* La<sub>0.87</sub>Al<sub>0.13</sub>O<sub>x</sub>N<sub>y</sub> glass (N/(N+O) = 0.18): ML-r2SCAN+rVV10 (remark: a learned potential made the glass) E-modulus 77 GPa
* MoSi<sub>2</sub>(101)/Nb<sub>3</sub>Si<sub>2</sub>(110) interface: ML-r2SCAN+rVV10 (remark: this method failed a lab check) W<sub>sep</sub> 4.07 J m-2
* Pm-3m ScAl3(111) on Pn-3m Cu2O(110): ML-r2SCAN+rVV10 (remark: this method failed a lab check) W<sub>sep</sub> 2.57 J m-2
* Fe<sub>2</sub>Ge<sub>7</sub> in No. 55, (010) face: ML-RPBE DFT-RPBE adsorption energy E<sub>ads</sub> of H -0.06 eV